# Approximate values from a learned model for possibly hypothetical materials (not calculations)

Calculations on monoclinic ScMnSe$_{3}$ (C2/m) with ML-r²SCAN yield an elastic constant (C12) of 32 GPa.